Surrogate-model predictions

ZrPtGe(001) deposited on YOF(01-12) by ML-estimated r2SCAN+rVV10 (remark: this method failed a lab check: work of separation) → ideal work of separation 1.6 J m⁻²
MgGeAs2(100) deposited on SnF3(111) by ML-estimated r2SCAN+rVV10 → ideal work of separation 1 J m⁻²
P-62m Pd2Si(10-10) on Fm-3m NaI(110) by ML-estimated r2SCAN+rVV10 (remark: this method failed a lab check: work of separation) → ideal work of separation 0.7 J m⁻²
Ti5Si3(0001) deposited on V2GaC(0001) by ML-estimated r2SCAN+rVV10 → ideal work of separation 4.8 J m⁻²
TaAs(001) deposited on Nb3Se4(10-10) by ML-estimated r2SCAN+rVV10 → ideal work of separation 2.6 J m⁻²
Po(100) deposited on MgGeO3(110) by ML-estimated r2SCAN+rVV10 (remark: this method failed a lab check: work of separation) → ideal work of separation 0.4 J m⁻²
PrMg2(111) deposited on Ag3Sn(100) by ML-estimated r2SCAN+rVV10 → ideal work of separation 2 J m⁻²
Cu(100) deposited on ThS2(001) by ML-estimated r2SCAN+rVV10 (remark: this method failed a lab check: work of separation) → ideal work of separation 1.5 J m⁻²
Pb(111)/HfSi2(111) (C49 structure) interface by ML-estimated r2SCAN+rVV10 (remark: this method has passed no lab check, and failed one on pairs that react) → ideal work of separation 1.2 J m⁻²
Fe(100) deposited on K2MgH4(001) by ML-estimated r2SCAN+rVV10 (remark: this method failed a lab check: work of separation) → ideal work of separation 0.3 J m⁻²
Ba5Nb4O15(0001) deposited on InF3(01-12) by ML-estimated r2SCAN+rVV10 → ideal work of separation 0.5 J m⁻²
tetragonal MoO2(100) deposited on YGa2(10-11) by ML-estimated r2SCAN+rVV10 → ideal work of separation 1.7 J m⁻²
Ti2O3(01-12) deposited on Nb3Sn(100) by ML-estimated r2SCAN+rVV10 → ideal work of separation 2.6 J m⁻²
Cu(001)/BaF2(111) (fluorite structure) interface by ML-estimated r2SCAN+rVV10 (remark: this method failed a lab check: a work of adhesion's change between two substrates) → ideal work of separation 0.5 J m⁻²
Hf5Si3(0001) deposited on PtTe(0001) by ML-estimated r2SCAN+rVV10 → ideal work of separation 2.2 J m⁻²
Pm-3m NdCd(110) on P63/mmc YCuO2(10-10) by ML-estimated r2SCAN+rVV10 (remark: this method failed a lab check: work of separation) → ideal work of separation 1.4 J m⁻²
Pnnm In4Se3(010) on Fm-3m HfO2(111) by ML-estimated r2SCAN+rVV10 → ideal work of separation 0.2 J m⁻²
BaAg5(10-10) deposited on Cu2HgSiTe4(110) by ML-estimated r2SCAN+rVV10 (remark: this method failed a lab check: work of separation) → ideal work of separation 1.6 J m⁻²
PdCu3(110) deposited on CuAl2(101) by ML-estimated r2SCAN+rVV10 → ideal work of separation 3.5 J m⁻²
Pm-3n Mo3Si(100) on P63/mmc SrIn2P2(0001) by ML-estimated r2SCAN+rVV10 (remark: this method failed a lab check: work of separation) → ideal work of separation 2.8 J m⁻²
Sc(0001)/TaN(10−10) (tungsten carbide structure) interface by ML-estimated r2SCAN+rVV10 (remark: this method has passed no lab check, and failed one on pairs that react) → ideal work of separation 3.9 J m⁻²
I4/mmm MoSi2(001) on R-3m RbLaSe2(10-14) by ML-estimated r2SCAN+rVV10 (remark: this method failed a lab check: work of separation) → ideal work of separation 0.8 J m⁻²
HoS(100) deposited on Cu2CdSnS4(001) by ML-estimated r2SCAN+rVV10 (remark: this method failed a lab check: work of separation) → ideal work of separation 1.3 J m⁻²
Pbcn FeAl3Si2(110) on Cmcm V2B3(010) by ML-estimated r2SCAN+rVV10 → ideal work of separation 3.9 J m⁻²